Estimated by a model fitted to DFT

film of monoclinic BiVO$_{4}$(11$\bar{1}$) on α-CaF$_{2}$(111) / ML-predicted r²SCAN+rVV10 / work of separation 0.42 J/m²
Pm-3m NbIr3(110) on Fm-3m TaN(100) / ML-predicted r²SCAN+rVV10 / work of separation 4.07 J/m²
film of cubic Sr$_{3}$SnO(100) on cubic ZrB$_{12}$(100) / ML-predicted r²SCAN+rVV10 / work of separation 2.4 J/m²
P63/mmc Nb2AlC(10-10) on F-43m HfPdSn(110) / ML-predicted r²SCAN+rVV10 (remark: this method failed a lab check: work of separation) / work of separation 2.46 J/m²
Pm-3m NbRh3(110) on P42/mnm Ti2N(111) / ML-predicted r²SCAN+rVV10 / work of separation 5.01 J/m²
film of trigonal Ti$_{3}$O(0001) on body-centered cubic Mo(111) / ML-predicted r²SCAN+rVV10 / work of separation 4.81 J/m²
film of face-centered cubic Pt(110) on hexagonal Sc$_{5}$Si$_{3}$(0001) / ML-predicted r²SCAN+rVV10 / work of separation 5.98 J/m²
film of tetragonal PrSF(001) on cubic BaTe(100) / ML-predicted r²SCAN+rVV10 / work of separation 0.35 J/m²
film of tetragonal TaTe$_{4}$(100) on tetragonal ZnGeAs$_{2}$(110) / ML-predicted r²SCAN+rVV10 (remark: this method failed a lab check: work of separation) / work of separation 0.48 J/m²
film of orthorhombic Pd$_{3}$B(001) on monoclinic Ga$_{2}$Se$_{3}$(010) / ML-predicted r²SCAN+rVV10 (remark: this method failed a lab check: work of separation) / work of separation 1.27 J/m²
Pm-3m PrCd(111) on R-3 In6WO12(0001) / ML-predicted r²SCAN+rVV10 (remark: this method failed a lab check: work of separation) / work of separation 2.29 J/m²
Pm-3m CsCl(110) on Fm-3m Mg2Sn(111) / ML-predicted r²SCAN+rVV10 / work of separation 0.47 J/m²